Surrogate-model predictions

| formula | symmetry | system | theory | remark | result |
|---|---|---|---|---|---|
| m-HfO₂ | - | C–Te complex (CHf–TeO) | estimated hybrid DFT (HSE06) | - | Eb for C_{Hf}[0] + Te_{O}[4+] ⇌ (C_{Hf}-Te_{O})[4+] (positive means attraction) 4.12 eV |
| zinc-blende BN | - | Ruᵢ migration, neutral charge state | ML-predicted DFT (r2SCAN) | - | migration barrier 1.96 eV |
| GaInO₄Zn | P2/m | Cd–Y complex (CdIn–YIn), ordered alloy phase | surrogate hybrid DFT (HSE06) | - | Eb for neutral pair from neutral constituents (positive means attraction) 0.1 eV |
| α-Al₂O₃ | R3̄c | Mn–Ti complex (MnAl–TiAl) | estimated hybrid DFT (HSE06) | shallow levels aren't counted | charge-state transition level (3−/2−) referenced to the VBM 7.93 eV |
| Si | - | O interstitial adjacent to the vanadium interstitial | estimated hybrid DFT (HSE06) | shallow levels aren't counted | charge-state transition level (0/+) under the CBM 0.04 eV |
| monoclinic O₂Zr | P2₁/c | As–Be complex (As_{O}–Beᵢ) | surrogate hybrid DFT (HSE06) | - | Eb for As_{O}[−] + Beᵢ[0] ⇌ (As_{O}-Beᵢ)[−] (positive means attraction) 0.57 eV |
| SiC | P63mc | W migration by the vacancy mechanism, 4H, on Si's site, paired with a vacancy of Si, charge +2 | estimated hybrid DFT (HSE06) | - | migration barrier 6.1 eV |
| HfZrO4 | Pc | Al on Hf's site next to As on O's site, an ordered alloy | ML-predicted hybrid DFT (HSE06) | shallow levels aren't counted | charge-state transition level (2−/0) under the CBM 2.64 eV |
| C54 Si₂Ti | - | vacancy-mediated Ta diffusion on the Si sublattice | ML-predicted DFT (r2SCAN) | - | migration barrier 1.66 eV |
| rhombohedral AlLaO₃ | R3̄c | C–Ca complex (CO–CaAl) | surrogate hybrid DFT (HSE06) | - | Eb for C_{O}[6+] + Ca_{Al}[−] ⇌ (C_{O}-Ca_{Al})[5+] (positive means attraction) 2.32 eV |
| 2H-WSe2 | P63/mmc | F on Se's site next to interstitial C | ML-hybrid DFT (HSE06) | - | Eb for EF = Ev + Eg/2 (positive means attraction) 1.54 eV |
| GaN | - | Sb–Ni complex (Sb_{Ga}–Niᵢ) | surrogate hybrid DFT (HSE06) | shallow levels aren't counted | charge-state transition level (0/+) under the CBM 0.18 eV |
| bixbyite In₂O₃ | - | Zr–Cu complex (Zr_{In}–Cuᵢ) | ML-predicted hybrid DFT (HSE06) | - | Eb for neutral pair from neutral constituents (positive means attraction) -0.23 eV |
| wurtzite AlN | P63mc | Ga on Al's site next to P on Al's site | estimated hybrid DFT (HSE06) | - | Eb for Ga_{Al}[0] + P_{Al}[2−] ⇌ (Ga_{Al}-P_{Al})[2−] (positive means attraction) 0.17 eV |
| OZn | - | Siᵢ migration, 2+ charge state | ML-estimated DFT (r2SCAN) | - | migration barrier 0.99 eV |
| alpha-BeO | - | C–Sb complex (CO–SbBe) | surrogate hybrid DFT (HSE06) | - | Eb for C_{O}[2−] + Sb_{Be}[+] ⇌ (C_{O}-Sb_{Be})[−] (positive means attraction) 3.7 eV |